Estimated by a model fitted to DFT

## tetragonal Hf<sub>2</sub>Ge (211)/tetragonal PbClF (001)
ML-estimated r2SCAN+rVV10 results
remark: this method failed a lab check: work of separation
separation work: 1.1 J/m^2

## tetragonal TiAl (001)/β-ThCl<sub>4</sub> (101)
ML-estimated r2SCAN+rVV10 results
remark: this method failed a lab check: work of separation
separation work: 1.2 J/m^2

## B2 TbZn (111)/hexagonal perovskite Ba<sub>5</sub>Ta<sub>4</sub>O<sub>15</sub> (0001)
ML-estimated r2SCAN+rVV10 results
remark: this method failed a lab check: work of separation
separation work: 1.8 J/m^2

## tetragonal FeNi (001)/rhombohedral Bi (01-12)
ML-estimated r2SCAN+rVV10 results
separation work: 2.4 J/m^2

## cubic MgSe<sub>2</sub> (100)/cubic NaCl (100)
ML-estimated r2SCAN+rVV10 results
separation work: 0.2 J/m^2

## cubic HoTl (111)/orthorhombic RuGa<sub>2</sub> (001)
ML-estimated r2SCAN+rVV10 results
remark: this method failed a lab check: work of separation
separation work: 2.5 J/m^2

## Mo(110) on ReB2(10−10) (rhenium diboride structure)
ML-estimated r2SCAN+rVV10 results
remark: this method has passed no lab check, and failed one on pairs that react
ideal work of separation (W<sub>sep</sub>): 5.6 J/m^2

## Fm-3m Co2FeAl(110) on P4132 Mo3Al2C(110)
ML-estimated r2SCAN+rVV10 results
separation work: 3.8 J/m^2

## Cmcm ScSi(010) on P21/c LaTaO4(100)
ML-estimated r2SCAN+rVV10 results
remark: this method failed a lab check: work of separation
separation work: 1.7 J/m^2

## hexagonal MoSe<sub>2</sub> (0001)/cubic RbI (100)
ML-estimated r2SCAN+rVV10 results
separation work: 0.2 J/m^2

## cubic ZnTe (100)/tetragonal CaHCl (001)
ML-estimated r2SCAN+rVV10 results
separation work: 0.2 J/m^2

## Fm-3m HfN(100) on P2/c InNbO4(010)
ML-estimated r2SCAN+rVV10 results
remark: this method failed a lab check: work of separation
separation work: 2.6 J/m^2

## anti-ThCr2Si2-type La<sub>2</sub>BiO<sub>2</sub> (103)/hexagonal Tm (10-11)
ML-estimated r2SCAN+rVV10 results
separation work: 2.3 J/m^2

## hexagonal TaSi<sub>2</sub> (0001)/orthorhombic perovskite BaTiO<sub>3</sub> (010)
ML-estimated r2SCAN+rVV10 results
remark: this method failed a lab check: work of separation
separation work: 2 J/m^2

## δ-TaNi<sub>3</sub> (001)/full-Heusler Co<sub>2</sub>FeAl (111)
ML-estimated r2SCAN+rVV10 results
separation work: 3.9 J/m^2

## P6/mmm TaB2(10-11) on I4/mmm WSi2(001)
ML-estimated r2SCAN+rVV10 results
separation work: 2.7 J/m^2

## Fm-3m Au(111) on P63/mcm Y5Ge3(10-10)
ML-estimated r2SCAN+rVV10 results
separation work: 3.1 J/m^2

## tetragonal WSi<sub>2</sub> (101)/tetragonal CaMoO<sub>4</sub> (101)
ML-estimated r2SCAN+rVV10 results
remark: this method failed a lab check: work of separation
separation work: 0.8 J/m^2

## Pb (001) on a C-ended antiperovskite-type Ti<sub>3</sub>AlC (001) substrate
ML-estimated r2SCAN+rVV10 results
remark: this method has passed no lab check, and failed one on pairs that react
ideal work of separation (W<sub>sep</sub>): 1.6 J/m^2

## trigonal Ag<sub>2</sub>F (10-10)/tetragonal Zr<sub>3</sub>GeO<sub>8</sub> (101)
ML-estimated r2SCAN+rVV10 results
remark: this method failed a lab check: work of separation
separation work: 1.6 J/m^2

## orthorhombic perovskite GdGaO<sub>3</sub> (001)/rhombohedral KLaO<sub>2</sub> (10-14)
ML-estimated r2SCAN+rVV10 results
separation work: 1.1 J/m^2

## Nb (110) on a Sr-ended orthorhombic perovskite-type SrZrO<sub>3</sub> (101) substrate
ML-estimated r2SCAN+rVV10 results
remark: this method failed a lab check: a work of adhesion's change between two substrates
ideal work of separation (W<sub>sep</sub>): 1.2 J/m^2

## cubic C (111)/β-BiF<sub>3</sub> (010)
ML-estimated r2SCAN+rVV10 results
separation work: 0.9 J/m^2

## cubic CoSi<sub>2</sub> (111)/cubic ScN (100)
ML-estimated r2SCAN+rVV10 results
remark: this method failed a lab check: work of separation
separation work: 1.7 J/m^2

## Fm-3m Co2FeAl(100) on I-4 Cu2ZnSnSe4(100)
ML-estimated r2SCAN+rVV10 results
remark: this method failed a lab check: work of separation
separation work: 2.5 J/m^2

## tetragonal NbAs (001)/tetragonal Ca<sub>4</sub>Sb<sub>2</sub>O (001)
ML-estimated r2SCAN+rVV10 results
remark: this method failed a lab check: work of separation
separation work: 2 J/m^2

## P63/mmc Mg(0001) on P4/mmm MnPd(110)
ML-estimated r2SCAN+rVV10 results
separation work: 2.6 J/m^2

## hexagonal Sc<sub>5</sub>Ge<sub>3</sub> (10-10)/cubic AlAs (110)
ML-estimated r2SCAN+rVV10 results
remark: this method failed a lab check: work of separation
separation work: 2.1 J/m^2

## A15 W (111)/trigonal CaMg<sub>2</sub>Sb<sub>2</sub> (0001)
ML-estimated r2SCAN+rVV10 results
remark: this method failed a lab check: work of separation
separation work: 2.5 J/m^2

## Cmcm VB(010) on I4/mmm In(001)
ML-estimated r2SCAN+rVV10 results
separation work: 3 J/m^2

## CsCl-type YbPd (111)/trigonal CaMg<sub>2</sub>As<sub>2</sub> (0001)
ML-estimated r2SCAN+rVV10 results
remark: this method failed a lab check: work of separation
separation work: 1.5 J/m^2

## Fd-3m MgCu2(110) on P41212 SiO2(100)
ML-estimated r2SCAN+rVV10 results
remark: this method failed a lab check: work of separation
separation work: 2.8 J/m^2